Calculated results with some random noise added

| formula | space group | case | method | remark | result |
|---|---|---|---|---|---|
| bulk hexagonal BN | - | vacant B site with C at a site normally held by N as its nearest neighbour | approximate HSE06 | C_N–v_B(+2) can rearrange into a lower defect; C_N–v_B(+1) can rearrange into a lower defect; C_N–v_B can rearrange into a lower defect | (+2/+1) level measured from the valence band maximum 1.79 eV |
| β-Si3N4 | - | Hf on Si's site next to Si on N's site | approximate HSE06 | - | transition level above valence band (-1/-2) 4.23 eV |
| 4H-SiC | P63mc | phosphorus on the carbon site paired with scandium at a silicon site | approximate HSE06 | - | energy of the +1/0 transition above the valence band top 0.49 eV |
| bixbyite Sc2O3 | - | F on O's site next to a vacancy of O | approximate HSE06 | - | E(+2/+1) − E_VBM 3.8 eV |
| α-quartz SiO2 | - | P substituting for Si and C at a site normally held by O side by side | approximate HSE06 | C_O–P_Si(-1) is lower with its parts further apart | 0/-1 ionization level above the VBM 5.34 eV |
| monoclinic HfO2 | - | substitutional S on the O site next to Sn at a site normally held by Hf | approximate HSE06 | S_O–Sn_Hf(+8) has rearranged away from the named sites; the host may rearrange around S_O–Sn_Hf(+8); S_O–Sn_Hf(+8) may not be converged; the host may rearrange around S_O–Sn_Hf(+6); S_O–Sn_Hf(+6) may not be converged; a level of S_O–Sn_Hf may be missing | position of the +8/+6 level above the VBM 0.3 eV |
| orthorhombic Si2N2O | - | single N atom replacing O in the first coordination shell of a vacant O site | approximate HSE06 | - | ε(0/-1) above the valence band maximum 2.55 eV |
| α-Al2O3 | - | Zn_Al-V_Al pair | approximate HSE06 | Zn_Al–v_Al(0) can rearrange into a lower defect; Zn_Al–v_Al can rearrange into a lower defect | 0/-1 level relative to the VBM 1.58 eV |
| bixbyite In2O3 | - | Zn on the In sublattice and the Al-on-In substitution side by side | approximate HSE06 | the host may rearrange around Al_In–Zn_In(+1) | ε(+1/0) above the valence band maximum 0.28 eV |
| germanium | - | Bi_Ge-C_Ge complex | approximate HSE06 | - | E(0/-1) − E_VBM 0.12 eV |
| monoclinic ZrO2 | - | single Sr atom replacing Zr with La substituting for Zr as its nearest neighbour | approximate HSE06 | the host may rearrange around La_Zr–Sr_Zr(0); the host may rearrange around La_Zr–Sr_Zr(-1) | transition level above valence band (0/-1) 1.06 eV |
| 2H-MoS2 | P63/mmc | nearest-neighbour pair of the Nb_Mo substitutional defect and N at a site normally held by S | approximate HSE06 | - | location of ε(0/-1) above the valence band edge -0.13 eV |
| wurtzite GaN | P63mc | nearest-neighbour configuration of Cd substituting for Ga and Cd substituting for Ga | approximate HSE06 | - | ε(0/-1) − E_V 0.14 eV |
| fluorite CaF2 | - | one La atom in place of a host Ca atom paired with a single La atom replacing Ca at nearest-neighbour distance | approximate HSE06 | - | position of the +1/0 level above the VBM 7.97 eV |
| beta-Ga2O3 | - | Fe on the Ga sublattice immediately neighbouring the N_O substitutional defect | approximate HSE06 | the host may rearrange around Fe_Ga–N_O(+5); Fe_Ga–N_O(+5) may not be converged; the host may rearrange around Fe_Ga–N_O(+4); Fe_Ga–N_O(+4) may not be converged | energy of the +5/+4 transition above the valence band top 0.81 eV |
| HfZrO4 | Pc | complex of Ga in place of one Hf atom and Mg at a Hf site, an ordered alloy | approximate HSE06 | the host may rearrange around Ga_Hf–Mg_Hf(+2); the host may rearrange around Ga_Hf–Mg_Hf(+1) | transition level for +2/+1 relative to the VBM -0.01 eV |